Approximate values from a learned model for known or invented materials.

At the ML-HSE06 level, KPb5Br12 (potassium lead bromide) (space group C2/m, monoclinic) shows a predicted band gap of 0.0 eV.
According to ML-r²SCAN, ZrPt5Pb (space group P4/nmm) has an energy of formation of -0.7 eV per atom.
At the ML-r2SCAN+rVV10 level, 1L-BiOCl contacted by ZrSiSe shows a unrelaxed work of separation of 0.2 J/m².
According to ML-r²SCAN, the neutral V_Y defect in Y-Pt-Zn compound YPt2Zn2 (space group I4/mmm, tetragonal) (yttrium-rich environment) has a defect formation energy of 4.3 eV.
According to ML-r²SCAN, the (010) surface of Pt3Cd (space group Cmmm) has a surface energy of 1.5 J/m².
According to ML-r²SCAN, the (11-20) face of NdN (neodymium nitride) (space group P63/mmc, hexagonal) (from the bulk band edges) (remark: 4f levels left out) has an ionization potential of 2.5 eV.
According to ML-r²SCAN, LiNi2Si4 (lithium nickel silicide) (space group R-3m, rhombohedral) has a predicted band gap of 0.0 eV.
At the ML-r2SCAN with HSE06's shift level, amorphous Al-Zr-B-Si-O-N (cation ratio Al:Zr:B:Si = 67:17:9:7, N/(N+O) = 0.4) (remark: a learned potential made the glass; this method failed a lab check) shows a predicted Tauc gap of 4.0 eV.